# Output of a DFT surrogate for possibly hypothetical materials (not simulated directly)

crystal & method & remark & work of adhesion W_ad for rigid separation [J/m2] \\
\hline
a-SiO2–Al3Ti interface & ML-DFT (r2SCAN) & a learned potential made the glass & 0.8 \\
AlNb on amorphous ZrO2 & ML-DFT (r2SCAN) & a learned potential made the glass & 2.3 \\
a-Al2O3–crystalline Os3W interface, with 2 O/nm² at the interface & ML-DFT (r2SCAN) & a learned potential made the glass & 1.7 \\
a-HfO2–largely disordered Tl3Ti interface, with 4.5 O/nm² at the interface & ML-DFT (r2SCAN) & a learned potential made the glass & 2.7 \\